Surrogate-model predictions

Within ML-predicted r2SCAN, the -1 state of mobile interstitial Au in YF3 (orthorhombic) is found to have a rate-limiting migration barrier of 0.92 eV. One Ba atom in place of a host Ga atom in the first coordination shell of F at a site normally held by P in zinc-blende GaP was studied in surrogate HSE06, where its stabilization energy of the pair in Ba_Ga(-1) + F_P(+1) → Ba_Ga–F_P(0) equals 2.05 eV.